Ti-Pd-Rh compound Ti2PdRh in P4/mmm, #123, (001) slab
functional: ML-DFT-r2SCAN
work function: 4.21 eV

CsPH2 in C2/c, #15
functional: ML-GW (G0W0@r2SCAN)
predicted band gap: 4.12 eV

Ag8Tl7GdO16 in P1, (120) surface
functional: ML-DFT-r2SCAN
surface energy: 0.63 J/m2

V(110)/Li2SiO3(100)
functional: ML-r2SCAN+rVV10
remark: this method failed a lab check
work of separation: 0.83 J/m²

nickel platinum sulfide (Ni2PtS) in I4/mmm, #139, Pt_S + S_Pt antisite pair, charge: 0
functional: ML-DFT-r2SCAN
energy to exchange two nearby atoms: 1.92 eV

melt-quenched amorphous SiS (atomic ratio Si:S = 28:72)
functional: ML-DFT-r2SCAN
remark: a learned potential made the glass
static dielectric constant: 4.57

PdTe2 contact to ML WSSe (S side down)
functional: ML-r2SCAN+rVV10
unrelaxed work of separation: 0.28 J/m²

Co3(PO4)2 (cobaltous phosphate) in P2_1/c, #14
functional: ML-r2SCAN+U
bulk modulus: 94 GPa

Ag in P63/mmc, dilute Sr solute
functional: ML-DFT-r2SCAN
heat of solution from its element: 0.11 eV

melt-quenched amorphous SiOH (atomic ratio Si:O:H = 77:8:15, ρ = 2.741 g/cm³)
functional: ML-r2SCAN+rVV10
remark: a learned potential made the glass
Young's modulus: 139 GPa

Rh(110) contact to ML SnS
functional: ML-r2SCAN+rVV10 with HSE06 band edges
remark: this method failed a lab check
electron barrier: 0.74 eV

zinc nickel palladium oxide (Zn7Ni8PdO16) in R-3m, #166
functional: ML-r2SCAN+U
bulk modulus: 198 GPa

chromium beryllium boride (CrBeB) in C2/m, #12, (001) slab
functional: ML-DFT-r2SCAN
work function: 4.34 eV

NaGdAs2O7 in C2, #5
functional: ML-DFT-r2SCAN
electron effective mass: 0.51 m_e

Rb2UI4F2 in C2/m, #12
functional: ML-r2SCAN+U+rVV10 and HSE06
electronic permittivity: 3.20

NiRu/ZrO2
functional: ML-DFT-r2SCAN
remark: a learned potential made the glass; this method failed a lab check
effective work function: 4.44 eV